# Approximate values from a learned model for known or invented materials (not first-principles results)

Q: What does ML-r2SCAN+rVV10 give for Nb2AuGe5 (I-42d)?
A: The estimated band gap is 0.0 eV.

Task: estimate the ML-r2SCAN+rVV10 result for BiLa3Te6 (P4/mmm).
Answer: estimated band gap 0.1 eV

Task: estimate the ML-DFT (r2SCAN) result for Ca2ScSn2Pd2 (P3m1, No. 156).
Answer: estimated band gap 0.0 eV

Task: estimate the ML-DFT (r2SCAN) result for ScRh2In (P4/mmm, No. 123).
Answer: estimated band gap 0.0 eV

Task: estimate the ML-DFT (r2SCAN) result for Zr5Al15In16CuRh3 (P4/mmm, No. 123).
Answer: estimated band gap 0.0 eV

Task: estimate the ML-r2SCAN+rVV10 result for HgC2S (P-1, No. 2).
Answer: estimated band gap 0.0 eV

Task: estimate the ML-DFT (r2SCAN) result for ZrYSi2 (P2/m).
Answer: estimated band gap 0.0 eV

Task: estimate the ML-DFT (r2SCAN) result for ScIr3Fe7 (R-3c, No. 167).
Answer: estimated band gap 0.0 eV

Q: What does ML-DFT (r2SCAN) give for Ca3PtAs3Sn2 (P-62m, No. 189)?
A: The estimated band gap is 0.0 eV.

Task: estimate the ML-r2SCAN+U+rVV10 result for Si3SnPd8F32 (P-1, No. 2).
Answer: estimated band gap 1.5 eV

Task: estimate the ML-DFT (r2SCAN) result for Rb8TeS3 (I4/mmm).
Answer: estimated band gap 2.1 eV

Q: What does ML-r2SCAN+rVV10 give for Y5As4S (Immm, No. 71)?
A: The estimated band gap is 0.0 eV.

Q: What does ML-r2SCAN+rVV10 give for Rb4MgSn2 (R-3m)?
A: The estimated band gap is 0.0 eV.

Task: estimate the ML-DFT (r2SCAN) result for V2Cr4Zn3C3 (C2/c, No. 15).
Answer: estimated band gap 0.0 eV

Task: estimate the ML-DFT (r2SCAN) result for SrAl12SnO20 (Fddd, No. 70).
Answer: estimated band gap 3.5 eV

Q: What does ML-DFT (r2SCAN) give for Ta2Co2Zn (P4/mbm)?
A: The estimated band gap is 0.0 eV.